crystal	space group	system	theory	remark	result
strontium tantalum oxide Sr3TaO5	P-3, No. 147	-	ML-r2SCAN	-	shear modulus 47 GPa
NaLaSeO	Imm2, No. 44	(010) facet	ML-r2SCAN	-	ionization energy 4.4 eV
AcGeBO5	P3121, No. 152	-	ML-r2SCAN	-	energy of formation -2.8 eV/atom
BSeI	P21/c, No. 14	(100) facet	ML-r2SCAN+rVV10	-	surface energy 0.1 J/m2
CaWO4(001)/Hf5Si3(10-10) junction	-	-	ML-r2SCAN+rVV10	this method failed a lab check	work of separation 2.6 J/m²
Mn2GaC	P63/mmc	Ga migration by the interstitial mechanism, path: the easiest	ML-r2SCAN on a learned potential's paths	-	migration barrier 0.3 eV
thorium titanium silicide ThTiSi3	P63/mmc, No. 194	-	ML-r2SCAN, quasi-harmonic to first order	-	mean linear thermal expansion at 300 K by r2SCAN 9 10⁻⁶/K
Ac4N2Se2S	C2/m, No. 12	(11-1) facet, from the bulk band edges	ML-r2SCAN+rVV10	-	ionization energy 4.2 eV
PtHfSe4	P-3m1	(01-14) surface	ML-r2SCAN+rVV10	-	surface energy 0.7 J/m2
junction between In0.1875Ga0.8125P and Hg0.0625Zn0.9375Se grown on Al0.4375Ga0.5625As(001)	-	-	ML-HSE06 + spin-orbit coupling	this method failed a lab check	electron barrier from the first layer into the second -0.2 eV
MoOS	R3m, No. 160	S-on-O antisite defect, in the growth regime where the defect forms most readily	ML-r2SCAN+rVV10 with HSE06 band edges	further charges may be stable	formation energy with Fermi level in mid gap 0.5 eV
Be(0001) on TiO2(100) (rutile structure)	-	-	ML-r2SCAN+rVV10	this method failed a lab check	work of separation 1.0 J/m²
non-crystalline As26Ga13S40Sb21	-	-	ML-r2SCAN+D3	a learned potential made the glass	formation energy -0.2 eV/atom
chromium iridium oxide CrIr2O7	P4/nmm, No. 129	(001) facet	ML-r2SCAN	-	adsorption energy of CO by r2SCAN -1.3 eV
lanthanum nitride LaN	P63mc, No. 186	(11-20) facet	ML-r2SCAN	-	ionization energy 2.3 eV
monolayer ZrS2 on Ni(111)	-	-	ML-r2SCAN+rVV10 with HSE06 band edges	this method failed a lab check	electron barrier 0.5 eV
non-crystalline Sb38Te62	-	-	ML-r2SCAN with HSE06's shift	a learned potential made the glass; this method failed a lab check	estimated Tauc gap 0.6 eV
Ac6GeTe5	P-3m1, No. 164	-	ML-r2SCAN	-	shear modulus 26 GPa
zirconium silver magnesium silicide ZrAgMgSi	Pmmm, No. 47	-	ML-r2SCAN	-	estimated band gap 0.0 eV
largely disordered HfLu on amorphous HfO2 with 7 O/nm² between them	-	-	ML-r2SCAN	a learned potential made the glass	unrelaxed work of separation 3.8 J/m²
Mn2MgSnS4	I-42m	P on S's site	ML-DD-RSH-CAM	further charges may be stable	transition level above valence band (0/-1) 0.9 eV
lanthanum indium oxide La3InO6	Ia-3, No. 206	La vacancy (V(La)) diffusion, ion charge: 3, path: the easiest	ML-HSE06 on a learned potential's paths	-	migration barrier 1.8 eV
NiO(100)/cubic CdSe(110) junction	-	-	ML-r2SCAN+rVV10	this method failed a lab check	work of separation 0.6 J/m²
CoCa2InS4	I-42m	(103) surface, from the bulk band edges	ML-HSE06	-	ionization energy 5.3 eV